## MgO(100) covered by SrS₂(001)
ML-r2SCAN+rVV10 results
remark: this method failed a lab check
work of separation: 0.28 J/m²

## Nb₃Si₂(100) covered by NbAs(001), fit 2
ML-r2SCAN+rVV10 results
remark: this method failed a lab check
work of separation: 4.18 J/m²